Estimates for ideal, clean interfaces

{"compound": "cubic lanthanum tristannide (100) grown on cubic FeNi₃(100)", "method": "surrogate r²SCAN+rVV10", "work per unit area to separate the interface into two free surfaces [J/m²]": 3.4}
{"compound": "4H silicon carbide (10-10) grown on tetragonal calcium chromate (110)", "method": "surrogate r²SCAN+rVV10", "work per unit area to separate the interface into two free surfaces [J/m²]": 2.2}
{"compound": "cubic copper disulfide (110) grown on cubic ZrRu(100)", "method": "surrogate r²SCAN+rVV10", "work per unit area to separate the interface into two free surfaces [J/m²]": 5.3}
{"compound": "film of lithium(110) on lanthanum scandate (100)", "method": "surrogate r²SCAN+rVV10", "remark": "this method failed a lab check: a work of adhesion's change between two substrates", "reversible work per unit area to separate the interface into two free surfaces [J/m²]": 1.2}
{"compound": "cubic scandium trialuminide (111) grown on cubic ThRh₃(111)", "method": "surrogate r²SCAN+rVV10", "work per unit area to separate the interface into two free surfaces [J/m²]": 4}
{"compound": "cubic potassium(110) grown on cubic sodium(110)", "method": "surrogate r²SCAN+rVV10", "work per unit area to separate the interface into two free surfaces [J/m²]": 0.4}
{"compound": "hexagonal yttrium diboride (10-11) grown on cubic zinc sulfide (110)", "method": "surrogate r²SCAN+rVV10", "remark": "this method failed a lab check: work of separation", "work per unit area to separate the interface into two free surfaces [J/m²]": 1.5}
{"compound": "cubic potassium hydride (100) grown on orthorhombic NdRhO₃(001)", "method": "surrogate r²SCAN+rVV10", "work per unit area to separate the interface into two free surfaces [J/m²]": 1.1}
{"compound": "cubic sodium fluoride (100) grown on tetragonal InGaP₂(112) [zincblende (110)]", "method": "surrogate r²SCAN+rVV10", "work per unit area to separate the interface into two free surfaces [J/m²]": 0.3}
{"compound": "tetragonal Ta₂Se(001) grown on cubic LaRu₂(100)", "method": "surrogate r²SCAN+rVV10", "work per unit area to separate the interface into two free surfaces [J/m²]": 1.5}
{"compound": "cubic praseodymium hexaboride (111) grown on tantalum nitride (11-20) (P-6m2)", "method": "surrogate r²SCAN+rVV10", "work per unit area to separate the interface into two free surfaces [J/m²]": 3.1}
{"compound": "hexagonal tungsten mononitride (10-10) grown on tetragonal Ti₄O₅(100)", "method": "surrogate r²SCAN+rVV10", "work per unit area to separate the interface into two free surfaces [J/m²]": 2.5}
{"compound": "orthorhombic LaRh(010) grown on tetragonal zinc tin phosphide (110)", "method": "surrogate r²SCAN+rVV10", "remark": "this method failed a lab check: work of separation", "work per unit area to separate the interface into two free surfaces [J/m²]": 1.8}
{"compound": "orthorhombic titanium monoboride (101) grown on tetragonal terbium vanadate (110)", "method": "surrogate r²SCAN+rVV10", "remark": "this method failed a lab check: work of separation", "work per unit area to separate the interface into two free surfaces [J/m²]": 2.7}
{"compound": "tetragonal diiron boride (001) grown on hexagonal technetium(10-11)", "method": "surrogate r²SCAN+rVV10", "work per unit area to separate the interface into two free surfaces [J/m²]": 5.8}
{"compound": "tetragonal Hf₃Si₂(100) grown on hexagonal cadmium selenide (11-20)", "method": "surrogate r²SCAN+rVV10", "remark": "this method failed a lab check: work of separation", "work per unit area to separate the interface into two free surfaces [J/m²]": 2.2}